Estimates, from a fitted model

For each compound: ML-estimated static dielectric constant; ML-estimated bulk modulus [GPa]; ML-estimated thermal conductivity [W/(cm K)]; ML-estimated formation enthalpy [eV/atom]; ML-estimated mean atomic volume [Å^3]
BCr0.95Tm0.05O3 is 8.8, 200, 0.138, -2.58, 8.85
LaAgMoWO8 is 13.5, 90, 0.0154, -2.29, 14.05
KNiI3 is 7.4, 16, 0.0076, -0.84, 34.1
CaBrCl is 6.6, 21, 0.0180, -2.57, 30.0
PbZr0.42Ti0.58Se3 is 84, 36, 0.0054, -0.99, 25.1
RbAlS2 is 7.4, 25, 0.0166, -1.57, 27.2
GdTiNbO6 is 31.4, 150, 0.0237, -3.34, 12.24
MoAsO4 is 11.8, 41, 0.0339, -1.70, 13.67
Mn0.5Fe0.5CO3 is 8.0, 110, 0.0385, -1.68, 10.11
Pb0.87Mg0.13CO3 is 22.1, 59, 0.0109, -1.54, 13.13
C2/c SrIr(PO4)2 is 8.5, 73, 0.0279, -2.32, 12.58
Y0.8Eu0.2AgC2O6 is 9.5, 80, 0.0194, -2.00, 12.15
Ti0.25Zr0.25Hf0.25Sn0.25O1.6S0.4 is 28.1, 130, 0.0210, -2.79, 13.78
LiLuO8W3 is 16.4, 170, 0.0471, -2.48, 11.36
Zn3Ga2S6 is 9.9, 64, 0.0335, -0.95, 20.3
Ce7Mn3Co3O20 is 20.7, 160, 0.0262, -2.93, 11.83
LiLaO2 is 25.5, 100, 0.0291, -3.13, 13.39
DyTmOSe2 (No. 12) is 19.6, 80, 0.0169, -2.76, 21.0
TmIr2O5 is 14.4, 210, 0.060, -1.79, 11.80
Sr2PrSbO6 is 17.4, 130, 0.0208, -2.95, 14.70
Cd3(BiO3)2 is 18.4, 71, 0.0185, -1.23, 15.60
BaMo2H2O8 is 8.7, 38, 0.0168, -2.10, 13.63
BaZnNb2Te7 is 21.2, 32, 0.0054, -0.73, 30.1
SmCuI5 is 8.0, 15, 0.0051, -1.05, 37.9
La0.91Sr0.09CoO3 is 24.7, 150, 0.0431, -2.57, 11.26
Sr2GdTaO6 is 28.4, 140, 0.0250, -3.45, 14.32
BaFe2V2O8 (No. 142) is 15.4, 80, 0.0246, -2.40, 12.95
AgH is 16.7, 55, 0.0347, 0.19, 11.25
YBr3O9 is 9.1, 37, 0.0167, -0.67, 15.07
Li4TaFeO6 is 18.6, 120, 0.0263, -2.46, 9.21
Os3RuO8 is 15.7, 290, 0.301, -1.05, 10.63
Cl4F4O2Se is 4.22, 9, 0.0110, -0.77, 19.37